Estimates for ideal, clean interfaces

ML-predicted r2SCAN+rVV10 gives orthorhombic SrCaSi(100) on an orthorhombic Sn2S3(001) substrate a work of separation of 1.86 J/m^2.

ML-predicted r2SCAN+rVV10 gives R-3m SrSn2As2(0001) on Pm-3n Nb3Sn(111) a work of separation of 2.15 J/m^2.

ML-predicted r2SCAN+rVV10 predicts that ilmenite-type CaSnO3(10-14) on an orthorhombic InPO4(001) substrate has a work of separation of 1.7 J/m^2.

ML-predicted r2SCAN+rVV10 predicts that Fm-3m KF(100) on Pnnm FeAs2(101) has a work of separation of 0.3 J/m^2.